Approximate values: calculated results with some random noise added.

The approximate PBE0 functional places the transition level (+1/+3) above Ev for the (Ge_{Zr} + N_{O}) complex in monoclinic zirconium dioxide at about 2.66 eV.
What does approximate PBE0 give for the transition level (−2/0) above Ev of the (As_{Si} + Hᵢ) complex in alpha-quartz silica? 7.4 eV.
With exchange and correlation described by approximate PBE0, the transition level (+1/+3) above Ev for the (Cl_{O} + Si_{Zr}) complex in baddeleyite (zirconium dioxide) (remark: the host may rearrange around Cl_O–Si_Zr(+3)) is about 1.23 eV.
The approximate HSE06 hybrid DFT data give the transition level (−1/+1) above Ev for the (F_{O} + Mg_{Zr}) complex in monoclinic zirconium dioxide (P2₁/c) (remark: the host may rearrange around F_O–Mg_Zr(+1)) as 0.67 eV.
We report the approximate HSE06 hybrid DFT donor level (0/+1) above Ev for the (S_{P} + V_{In}) complex in InP (indium phosphide) (remark: S_P–v_In(+1) can rearrange into a lower defect; S_P–v_In can rearrange into a lower defect) as about 0.0 eV.
With the approximate r2SCAN meta-GGA functional, the transition level (−4/−3) above Ev for B_{Be} in wurtzite beryllium oxide (P6₃mc) (remark: B_Be(-4) can rearrange into a lower defect; B_Be(-4) may not be converged) works out to 7.81 eV.
Turning to the (Al_{Sc} + Zr_{Sc}) complex in cubic scandia, the approximate HSE06 hybrid DFT donor level (0/+1) above Ev amounts to 5.37 eV.
For reference, the approximate PBE0 donor level (0/+1) above Ev for the (Ga_{Hf} + Y_{Zr}) complex in HfZrO₄ (HZO) (Pc, atomically ordered alloy) (remark: the host may rearrange around Ga_Hf–Y_Zr(+1)) is about 1.2 eV.
Based on approximate HSE06 hybrid DFT, the double acceptor level (−2/−1) above Ev for the (Ti_{Si} + Hᵢ) complex in beta-silicon nitride (P6₃/m) is estimated at 4.28 eV.
Approximate PBE0 predicts the double donor level (+1/+2) above Ev for the (Hf_{Al} + La_{Al}) complex in sapphire (aluminum oxide) to be about 0.4 eV.
Approximate PBE0 puts the acceptor level (−1/0) above Ev for C on N's site next to Ti on Al's site in wurtzite AlN (P63mc) at 4.9 eV.
With approximate r2SCAN meta-GGA, the transition level (0/+2) above Ev for the (F_{O} + Hᵢ) complex in ferroelectric orthorhombic hafnia is about 3.18 eV.
The transition level (−2/0) above Ev that approximate PBE0 assigns to the (La_{Hf} + Sc_{Hf}) complex in HfO₂ (hafnia) (Pca2₁) (remark: the host may rearrange around La_Hf–Sc_Hf(0)) is 1.8 eV.
Modelling the (V_{Te} + Hᵢ) complex in CdTe (cadmium telluride) with approximate r2SCAN meta-GGA, one finds that the transition level (+1/+3) above Ev is -0.20 eV.
The approximate r2SCAN meta-GGA acceptor level (−1/0) above Ev for the (Be_{B} + Mg_{B}) complex in c-boron nitride is about 0.5 eV.
Here the double donor level (+1/+2) above Ev for the (Zr_{Sc} + V_{O}) complex in cubic scandia is given by approximate PBE0 as about 4.2 eV.
The approximate HSE06 hybrid DFT data give the double donor level (+1/+2) above Ev for Ba on Hf's site next to Ta on Hf's site in monoclinic HfO2 (P21/c) (remark: the host may rearrange around Ba_Hf–Ta_Hf(+2); a lower state of Ba_Hf–Ta_Hf(+2) may be missing; the host may rearrange around Ba_Hf–Ta_Hf(+1)) as 0.5 eV.
System: C on O's site next to F on O's site in HfO2 (Pca21) (remark: the host may rearrange around C_O–F_O(+5); C_O–F_O(+5) may not be converged); functional: approximate HSE06 hybrid DFT; transition level (+4/+5) above Ev: about 2.42 eV.
